Surrogate-model predictions

crystal, functional, remark, work of separation W_sep [J m⁻²]
rhombohedral MgAl2Se4(0001)/cubic AlP(110), ML-predicted r2SCAN+rVV10, -, 0.17
hexagonal Ti2InN(10-10)/tetragonal NbAs(103), ML-predicted r2SCAN+rVV10, -, 1.65
La(001) on Ga2O3(010) (β-gallia structure), ML-predicted r2SCAN+rVV10, this method failed a lab check: a work of adhesion's change between two substrates, 3.2
cubic C(111)/hexagonal MoS2(0001), ML-predicted r2SCAN+rVV10, -, 0.99
Pnma Sr3GeO(001) on Ama2 Sr2SnS4(010), ML-predicted r2SCAN+rVV10, -, 1.44
Pm-3m PrMg(100) on Cmcm YGe3(010), ML-predicted r2SCAN+rVV10, -, 3.16
hexagonal Pt2Si3(10-10)/cubic HfC(100), ML-predicted r2SCAN+rVV10, -, 2.3
hexagonal Hf5Al3N(10-11)/hexagonal Be(0001), ML-predicted r2SCAN+rVV10, -, 2.86
cubic BP(110)/cubic CeO2(110), ML-predicted r2SCAN+rVV10, -, 1.08
cubic LaB6(111)/B2 TmTl(111), ML-predicted r2SCAN+rVV10, -, 1.84
cubic YPd3(110)/cubic Ge(110), ML-predicted r2SCAN+rVV10, this method failed a lab check: work of separation, 3
Mn5Si3-type Ti5Si3(10−10)/Au(001) interface, ML-predicted r2SCAN+rVV10, "this method has passed no lab check, and failed one on pairs that react", 3.24